At the ML-r2SCAN+rVV10 with HSE06 band edges level, the c-BN(110)/SrSe(100) heterojunction shows a valence offset (film less substrate) of -2.56 eV.

At the ML-r2SCAN+rVV10 with HSE06 band edges level, R-3m Bi4Te3(10-11) on P4mm BaTiO3(100), fit 2 shows a valence offset (film less substrate) of 2.90 eV.

According to ML-r2SCAN+rVV10 with HSE06 band edges, the AlPO₄(10-10)/C-type Pr₂O₃(110) heterojunction (remark: 4f levels left out) has a valence offset (film less substrate) of -3.50 eV.

According to ML-r2SCAN+rVV10 with HSE06 band edges, the AlP(110)/PbZrO₃(100) heterojunction has a valence offset (film less substrate) of 0.17 eV.

According to ML-r2SCAN+rVV10 with HSE06 band edges, the PbTi₃O₇(100)/Y₃GaO₆(110) heterojunction has a valence offset (film less substrate) of 0.70 eV.

According to ML-r2SCAN+rVV10 with HSE06 band edges, the PtS₂(0001)/K₂PdCl₄(111) heterojunction has a valence offset (film less substrate) of 1.26 eV.

At the ML-r2SCAN+rVV10 with HSE06 band edges level, the cubic CsPbBr₃(110)/SnO(001) heterojunction shows a valence offset (film less substrate) of -0.79 eV.

At the ML-r2SCAN+rVV10 with HSE06 band edges level, R-3m BaGeF6(10-10) on Ia-3 Gd2O3(110) (remark: 4f levels left out) shows a valence offset (film less substrate) of -3.93 eV.

According to ML-r2SCAN+rVV10 with HSE06 band edges, the ScAlN₂(010) [wurtzite (10-10)]/Sc₂O₂S(0001) heterojunction has a valence offset (film less substrate) of 0.10 eV.

At the ML-r2SCAN+rVV10 with HSE06 band edges level, I-42d AgGaTe2(101) on I41/a BaWO4(101) shows a valence offset (film less substrate) of 2.85 eV.

According to ML-r2SCAN+rVV10 with HSE06 band edges, the ZrMo₂O₈(001)/SrBi₂O₄(100) heterojunction has a valence offset (film less substrate) of -1.83 eV.

According to ML-r2SCAN+rVV10 with HSE06 band edges, the NdSe₂(100)/InAs(100) heterojunction (remark: 4f levels left out) has a valence offset (film less substrate) of -0.35 eV.

At the ML-r2SCAN+rVV10 with HSE06 band edges level, the tetragonal PbTiO₃(210)/BaO(100) heterojunction shows a valence offset (film less substrate) of 0.34 eV.

According to ML-r2SCAN+rVV10 with HSE06 band edges, the BaO(100)/InP(110) heterojunction has a valence offset (film less substrate) of -1.01 eV.

At the ML-r2SCAN+rVV10 with HSE06 band edges level, the hexagonal BN(0001)/rhombohedral CuAlO₂(01-12) heterojunction shows a valence offset (film less substrate) of -0.99 eV.

At the ML-r2SCAN+rVV10 with HSE06 band edges level, Pn-3m SiC2N4(111) on P63/m Si3N4(10-10) shows a valence offset (film less substrate) of -0.34 eV.

At the ML-r2SCAN+rVV10 with HSE06 band edges level, the Ge(110)/trigonal SrZnO₂(01-12) heterojunction shows a valence offset (film less substrate) of 2.94 eV.

At the ML-r2SCAN+rVV10 with HSE06 band edges level, the AlN(11-20)/BaCu₂Se₂(001) heterojunction shows a valence offset (film less substrate) of -2.00 eV.

According to ML-r2SCAN+rVV10 with HSE06 band edges, the SrZn₂As₂(10-11)/InGaAs₂(100) [zincblende (110)] heterojunction has a valence offset (film less substrate) of 0.37 eV.

At the ML-r2SCAN+rVV10 with HSE06 band edges level, the Nd₂S₃(101)/cubic ZnS(100) heterojunction (remark: 4f levels left out) shows a valence offset (film less substrate) of 0.15 eV.

According to ML-r2SCAN+rVV10 with HSE06 band edges, the AlSb(110)/GeSe(001) heterojunction has a valence offset (film less substrate) of 0.02 eV.

According to ML-r2SCAN+rVV10 with HSE06 band edges, the c-BN(110)/BaI₂(100) heterojunction has a valence offset (film less substrate) of -0.94 eV.

According to ML-r2SCAN+rVV10 with HSE06 band edges, the cubic ZnS(110)/cubic ZnS(111)A heterojunction has a valence offset (film less substrate) of 0.05 eV.

According to ML-r2SCAN+rVV10 with HSE06 band edges, the MgAl₂O₄(110)/YOF(0001) heterojunction has a valence offset (film less substrate) of 0.06 eV.

According to ML-r2SCAN+rVV10 with HSE06 band edges, the BAs(110)/TiS₂(0001) heterojunction has a valence offset (film less substrate) of -0.07 eV.

According to ML-r2SCAN+rVV10 with HSE06 band edges, the CsPbF₃(110)/MgF₂(100) heterojunction has a valence offset (film less substrate) of 4.81 eV.

At the ML-r2SCAN+rVV10 with HSE06 band edges level, Cmcm Al2TiO5(010) on R-3c Ca3Mo2O9(01-12) shows a valence offset (film less substrate) of -0.16 eV.

According to ML-r2SCAN+rVV10 with HSE06 band edges, the rhombohedral MoS₂(0001)/tetragonal BaTiO₃(210) heterojunction has a valence offset (film less substrate) of 0.66 eV.

At the ML-r2SCAN+rVV10 with HSE06 band edges level, Fm-3m GeTe(111) on Cmc21 K2S3(110) shows a valence offset (film less substrate) of 1.04 eV.

At the ML-r2SCAN+rVV10 with HSE06 band edges level, the BaF₂(110)/ScN(100) heterojunction shows a valence offset (film less substrate) of -5.73 eV.

At the ML-r2SCAN+rVV10 with HSE06 band edges level, the Bi₂Al₄O₉(100)/LuPO₄(100) heterojunction shows a valence offset (film less substrate) of 2.42 eV.

According to ML-r2SCAN+rVV10 with HSE06 band edges, the LaYO₃(001)/ScAlO₃(110) heterojunction has a valence offset (film less substrate) of 0.45 eV.